ML estimates for known or invented materials (not first-principles results).

Compound & Symmetry & Case & Method & Remark & Ec − ε(0/-1) [eV] \\
\hline
HfSe2 (hafnium selenide) & P42/nmc & substitutional Nb impurity at the Hf site (NbHf) & ML-r²SCAN+rVV10 with HSE06 band edges & further charges may be stable & 0.3 \\
SrIn2N2 (strontium indium nitride) & P63/mmc & substitutional C impurity at the N site (CN) & ML-r²SCAN+rVV10 with HSE06 band edges & further charges may be stable & 0.7 \\
NaLiSrZnAs2 & P3m1 & As vacancy & ML-DD-RSH-CAM & further charges may be stable & 0.0 \\
orthorhombic CaGe2O5 & - & substitutional Al impurity at the Ge site (AlGe) & ML-r²SCAN with HSE06 band edges & further charges may be stable & 3.6 \\
ZnAl26As26Te & F-43m & vacant As site (VAs) & ML-r²SCAN+rVV10 with HSE06 band edges & further charges may be stable & 0.6 \\
ZnGeAsP & Cc & Si on P's site & ML-hybrid DFT (HSE06) & further charges may be stable & 1.5 \\
BaAgP (barium silver phosphide) & P63/mmc & substitutional Si impurity at the P site (SiP) & ML-hybrid DFT (HSE06) & further charges may be stable & 0.7 \\
SrIn2O4 (strontium indium oxide) & P21/m & substitutional Mg impurity at the In site (MgIn) & ML-hybrid DFT (HSE06) & further charges may be stable & 2.7 \\